Ba4In3 (I4/mmm) by ML-r²SCAN → formation energy from the elements -0.46 eV per atom
Be3B7N7Te3 (P1) by ML-r²SCAN → formation energy from the elements -1.11 eV per atom
Sc-Rh-Ru compound Sc6Rh2Ru (I4/mcm) by ML-r²SCAN → formation energy from the elements -0.61 eV per atom
Ba4SrFeOs2O12 (C2/m) by ML-r²SCAN+U → formation energy from the elements -2.40 eV per atom
NaBa2WO6 (sodium barium tungsten oxide) (P2_1/c) by ML-r²SCAN → formation energy from the elements -2.59 eV per atom
Y-Ni-Cu compound YNi4Cu8 (P-31m) by ML-r²SCAN → formation energy from the elements -0.08 eV per atom
CuO2F (Pc) by ML-r²SCAN+U → formation energy from the elements -0.70 eV per atom
MnZnOF2 (P1) by ML-r²SCAN → formation energy from the elements -2.33 eV per atom
Mg-Zr-Sn compound MgZrSn (Pnma) by ML-r²SCAN → formation energy from the elements -0.38 eV per atom
PbPtTeO6 (P-31c) by ML-r²SCAN → formation energy from the elements -1.03 eV per atom
Pu-Mg-Rh compound PuMg3Rh4 (P4/mmm) by ML-r²SCAN → formation energy from the elements -0.56 eV per atom
Ti2NbSb (P4/mmm) by ML-r²SCAN → formation energy from the elements -0.38 eV per atom
ScMnAg8Sn2Au6 (P3m1) by ML-r²SCAN → formation energy from the elements -0.14 eV per atom
Rb3Mn2S4 (rubidium manganese sulfide) (C2/c) by ML-r²SCAN+rVV10 → formation energy from the elements -1.25 eV per atom
Ti10InCuHg6Au (P-4m2) by ML-r²SCAN → formation energy from the elements -0.13 eV per atom
Na6PdGe2S8 (P-1) by ML-rev-vdW-DF2 → formation energy from the elements -0.90 eV per atom